Machine-learning estimates, not calculations

C2/c SrAl4O7(110) on Pnma MoO3(100) by ML-r2SCAN+rVV10 → ideal work of separation (W$_{sep}$) 0.72 J/m2